Compound; Theory; Remark; Work of separation [J m⁻²]
CuInSe2(101) (I-42d) on CuCl(110) (F-43m); ML-r2SCAN+rVV10; this method failed a lab check; 0.6
F-43m TbNiSb(110) on P-3m1 ZrSe2(0001), fit 2; ML-r2SCAN+rVV10; this method failed a lab check; 1.0
Cr2AlC(0001) (P6_3/mmc) on InSb(100) (F-43m); ML-r2SCAN+rVV10; this method failed a lab check; 3.0
HfN(100) (Fm-3m) on CuPN2(110) (I-42d); ML-r2SCAN+rVV10; this method failed a lab check; 2.7
Cu(110) (Fm-3m) on Ca2GeO4(100) (Pnma); ML-r2SCAN+rVV10; this method failed a lab check; 1.0
Pt(111) (Fm-3m) on HgIn(10-14) (R-3m); ML-r2SCAN+rVV10; this method failed a lab check; 2.9
SrZrO3(001) (Pnma) on Y3TaO7(110) (C222_1); ML-r2SCAN+rVV10; this method failed a lab check; 2.1
ZrMo2(110) (Fd-3m) on Ba4As2O(001) (I4/mmm); ML-r2SCAN+rVV10; this method failed a lab check; 1.6
YSe(100) (Fm-3m) on Nb(100) (Im-3m); ML-r2SCAN+rVV10; this method failed a lab check; 1.8
Pnnm RuSb2(110) on P-4m2 AlGaAs2(112) [zincblende (110)]; ML-r2SCAN+rVV10; this method failed a lab check; 0.9
Fm-3m Tl2PtCl6(110) on P42/mnm MgF2(100); ML-r2SCAN+rVV10; this method failed a lab check; 0.2
Cu(110) (Fm-3m) on CaBeO2(001) (Pnma); ML-r2SCAN+rVV10; this method failed a lab check; 1.2
SiS2(010) (Ibam) on Ni3Sn4(001) (C2/m); ML-r2SCAN+rVV10; this method failed a lab check; 0.3
Ni3Sn4(100) (C2/m) on ZnPdF6(01-12) (R-3); ML-r2SCAN+rVV10; this method failed a lab check; 2.5
In(101) (I4/mmm) on CuInS2(103) (I-42d); ML-r2SCAN+rVV10; this method failed a lab check; 0.9
TiW(111) (Fd-3m) [bcc (111)] on YPtSb(110) (F-43m); ML-r2SCAN+rVV10; this method failed a lab check; 3.1
Cmmm BiTi8O7(010) on P63/mmc Os(10-10); ML-r2SCAN+rVV10; this method failed a lab check; 4.0
CdS(110) (F-43m) on BaMoO3(100) (Pm-3m); ML-r2SCAN+rVV10; this method failed a lab check; 1.0
MgGeN2(010) (Pna2_1) on HfO2(001) (P4_2/nmc); ML-r2SCAN+rVV10; this method failed a lab check; 2.6
Zn(0001) (P6_3/mmc) on BaSnO3(110) (Pm-3m); ML-r2SCAN+rVV10; this method failed a lab check; 1.0
MgF2(100) (P4_2/mnm) on AlSb(110) (F-43m); ML-r2SCAN+rVV10; this method failed a lab check; 0.6
Pt(110) (Fm-3m) on Ta2Ni(101) (I4/mcm); ML-r2SCAN+rVV10; this method failed a lab check; 6.4
PtS2(0001) (P-3m1) on Cu(100) (Fm-3m), coincidence cell 3; ML-r2SCAN+rVV10; this method failed a lab check; 1.5
InGaP2(001) (P-4m2) [zincblende (100)] on LaBO3(100) (Pnma), coincidence cell 2; ML-r2SCAN+rVV10; this method failed a lab check; 0.9